Estimates from a network trained on simulations for real and hypothetical materials.

MnTeCl6 [Pnn2, No. 34] | ML-r2SCAN+rVV10 | effective mass of electrons 3.2 m_0
Ag(HF2)F4 [C2, No. 5] | ML-r2SCAN+rVV10 | effective mass of electrons 4.5 m_0
ZnTiO3 [R3c, No. 161] | ML-HSE06 with spin-orbit coupling where it matters, over all directions | effective mass of electrons 2.69 m_0
K4Ag6Sn2Se7 [I-42d, No. 122] | ML-r2SCAN+rVV10 | effective mass of electrons 0.38 m_0
Au2GaAlSe4 [I-4, No. 82] | ML-r2SCAN+rVV10 | effective mass of electrons 0.069 m_0
C20H30F2O2P2Pt [Cmcm, No. 63] | ML-r2SCAN+rVV10 | effective mass of electrons 4.6 m_0
K8Na3LiSn4H8 [I4/mmm, No. 139] | ML-r2SCAN+rVV10 | effective mass of electrons 0.41 m_0
Fr2RbH3 [I4/mmm] | ML-DFT (r2SCAN) | effective mass of electrons 0.44 m_0
KMnCl3 [P4/mbm, No. 127] | ML-r2SCAN+U+rVV10 | effective mass of electrons 2.49 m_0
Y2TiO5(O2) [P21/m, No. 11] | ML-r2SCAN+rVV10 | effective mass of electrons 2.36 m_0
NH4K5Zn4Sn5S17 [I-4m2, No. 119] | ML-r2SCAN+rVV10 | effective mass of electrons 0.34 m_0
Ba2MgHfS5 [Cmc21, No. 36] | ML-r2SCAN+rVV10 | effective mass of electrons 0.57 m_0
FrBaSb [P-4m2, No. 115] | ML-r2SCAN+rVV10 | effective mass of electrons 0.29 m_0
AgTh(BO3)2 [C2/c, No. 15] | ML-DFT (r2SCAN) | effective mass of electrons 4.2 m_0
Ra4SrF10 [I4/m, No. 87] | ML-DFT (r2SCAN) | effective mass of electrons 0.47 m_0
Ag2ScF5 [Pnma] | ML-DFT (r2SCAN) | effective mass of electrons 0.57 m_0
KUTaO6 [P21/c, No. 14] | ML-DFT (r2SCAN) | effective mass of electrons 27.5 m_0
antiperovskite Na3OI | ML-r2SCAN+rVV10 | effective mass of electrons 0.30 m_0
Zn7In8Al8SnO32 [Fmm2, No. 42] | ML-DFT (r2SCAN) | effective mass of electrons 0.42 m_0
SrDy2GaPO9 [P-1] | ML-DFT (r2SCAN) | effective mass of electrons 0.67 m_0
CsMnGaF6 [Pbcn, No. 60] | ML-r2SCAN+U | effective mass of electrons 0.53 m_0
Cs5KI6 [C2/m, No. 12] | ML-r2SCAN+rVV10 | effective mass of electrons 0.36 m_0
Cs2SrU2O7 [I4/mmm, No. 139] | ML-r2SCAN+U | effective mass of electrons 4.2 m_0
SnRuPb4F16 [P-1, No. 2] | ML-DFT (r2SCAN) | effective mass of electrons 29 m_0
NaPbPO4 [Pnma] | ML-r2SCAN+rVV10 | effective mass of electrons 0.87 m_0
YTa3O9 [P21/m, No. 11] | ML-DFT (r2SCAN) | effective mass of electrons 1.10 m_0
Rb3Pr3ZrZn3In2Se12 [C2, No. 5] | ML-DFT (r2SCAN) | effective mass of electrons 1.30 m_0
Ra3Al6In2SnO17 [C2221, No. 20] | ML-DFT (r2SCAN) | effective mass of electrons 0.40 m_0
SrAgGaF6 [P-31c, No. 163] | ML-DFT (r2SCAN) | effective mass of electrons 0.56 m_0
BaCrS4 [Pccm, No. 49] | ML-r2SCAN+rVV10 | effective mass of electrons 2.53 m_0
SnGeClF3 [Aem2, No. 39] | ML-r2SCAN+rVV10 | effective mass of electrons 0.86 m_0
Na3ScF6 [P-3c1, No. 165] | ML-DFT (r2SCAN) | effective mass of electrons 11.6 m_0